# Learned estimates of DFT results for known or invented materials

formula & case & functional & remark & formation energy for E$_{F}$ in the middle of the band gap [eV] \\
\hline
minrecordite CaZn(CO$_{3}$)$_{2}$ & substitutional F on the O site, Δμ at the growth limit of lowest defect ΔH$_{f}$ & ML-r2SCAN with HSE06 band edges & further charges may be stable & 2.1 \\